Predictions of a model fitted to DFT for materials that may not exist (not simulated directly):

Task: estimate the ML-r2SCAN+U shifted to the HSE06 gap result for ZnCoGeF6 (P312).
Answer: optical birefringence (λ → ∞) 0.0086